Surrogate-model predictions

Task: estimate the estimated r2SCAN+rVV10 result for the hexagonal close-packed Lu (101̄0)/hexagonal WC (101̄0) interface.
Answer: ideal work of separation 4.36 J/m2

Q: What does estimated r2SCAN+rVV10 give for the AlB2-type ThNi₂ (101̄0)/orthorhombic NbB (111) interface?
A: The ideal work of separation is 5.02 J/m2.

Q: What does estimated r2SCAN+rVV10 give for the CsCl-type HoMg (110)/cubic LuRh₂ (110) interface?
A: The ideal work of separation is 3.51 J/m2.

Task: estimate the estimated r2SCAN+rVV10 result for Al₃Sc (111) on Al₂O₃ (100) (β-gallia structure) (remark: this method failed a lab check: a work of adhesion's change between two substrates).
Answer: ideal work of separation 0.45 J/m2

Task: estimate the estimated r2SCAN+rVV10 result for P4/mmm NbIr(101) on R-3c AlF3(11-20) (remark: this method failed a lab check: work of separation).
Answer: ideal work of separation 0.88 J/m2

Q: What does estimated r2SCAN+rVV10 give for the rhombohedral IrF₃ (101̄4)/ferroelectric orthorhombic HfO₂ (110) interface?
A: The ideal work of separation is 3.15 J/m2.

Task: estimate the estimated r2SCAN+rVV10 result for the C15 PrPt₂ (100)/D03 LaMg₃ (100) interface.
Answer: ideal work of separation 3.12 J/m2

Task: estimate the estimated r2SCAN+rVV10 result for the NaCl-type TbAs (100)/hexagonal SrAs (101̄0) interface (remark: this method failed a lab check: work of separation).
Answer: ideal work of separation 0.94 J/m2

Q: What does estimated r2SCAN+rVV10 give for the rhombohedral MgAl₂Se₄ (0001)/orthorhombic BaCu₂S₂ (101) interface?
A: The ideal work of separation is 0.25 J/m2.

Task: estimate the estimated r2SCAN+rVV10 result for P42/mnm Ti2N(111) on C2/m ZnV2O6(001) (remark: this method failed a lab check: work of separation).
Answer: ideal work of separation 3.3 J/m2

Q: What does estimated r2SCAN+rVV10 give for the cubic ZrC (100)/B1 ErAs (100) interface?
A: The ideal work of separation is 1.17 J/m2.

Q: What does estimated r2SCAN+rVV10 give for the hexagonal V₂AlC (0001)/wolframite-type ZnWO₄ (110) interface (remark: this method failed a lab check: work of separation)?
A: The ideal work of separation is 2.95 J/m2.

Q: What does estimated r2SCAN+rVV10 give for the CsCl-type HoRh (110)/hexagonal InGaO₃ (0001) interface (remark: this method failed a lab check: work of separation)?
A: The ideal work of separation is 3.1 J/m2.

Task: estimate the estimated r2SCAN+rVV10 result for the AlB2-type ThNi₂ (101̄0)/tetragonal Nb₅Se₄ (100) interface.
Answer: ideal work of separation 1.61 J/m2

Task: estimate the estimated r2SCAN+rVV10 result for the cubic ErAuSn (110)/tetragonal AlGaAs₂ (112) [zincblende (110)] interface.
Answer: ideal work of separation 1.47 J/m2

Task: estimate the estimated r2SCAN+rVV10 result for Fd-3m TiW(100) [bcc (100)] on I-42d CuPN2(101) (remark: this method failed a lab check: work of separation).
Answer: ideal work of separation 4.48 J/m2